* BaRh (0001) (R3̄m): ML-r2SCAN+rVV10 work function Φ 2.65 eV